Estimates, from a fitted model

# ML-estimated thermal expansion coefficient [10⁻⁶/K]; ML-estimated room-temperature thermal conductivity [W/m·K]; ML-estimated bulk modulus [GPa]
BiSbCl8: 27 0.60 12
Ho4Zn5Ge6: 15 15 80
Ti3Si0.24Ge0.76C2: 9 34 180
K0.92Rb0.08AlSiO4: 12 2.6 56
AlNF2: 16 10 60
TeW2O6: 9 3.1 68
Li0.38Mg0.62: 36 74 28
Y0.01Mg3.49Sb1.94P0.06: 23 1.7 40
La2Eu13: 29 2.0 13
Li0.297Rb0.003TaS2: 14 3.1 72
Nb6Si2B: 7.9 26 210
Sr3FeN3: 16 2.2 70
RbEu(WSe4)2: 18 1.0 24
SrBiPO: 17 2.7 49
Pt0.2Ir0.8: 6.7 80 330
NdB2: 8 30 140
monoclinic Ca5Si2C2S13 (P21/c, No. 14): 16 1.3 39
CdSiS: 9 3.3 54
RbYb5Eu2W2O16: 9 2.3 140
SrAl2(GeO4)2: 5.3 2.7 79
Hf3As2S3Cl12: 24 0.9 14
Mn3Al2(GeO4)3: 6.3 3.9 170
Fe3Co2Ag3Te9O32: 9 2.2 100
Ca12GeNiO21Pt3: 12 2.1 130
Pt0.06Re0.94: 5.9 39 370
SrSi2Sc2O8: 6.8 3.0 120
Ti2AlC0.76N0.24: 8 30 150
Fe4Ir3O12: 6.0 19 240
ErCa4Sc3O10: 10 2.1 130
Li0.35Co0.75Mn0.25O2: 13 5.5 100
Mn2.88Co0.12NiO0.74: 14 10 110
Rb2Zn2.1Mn0.9Se4O12: 20 1.4 38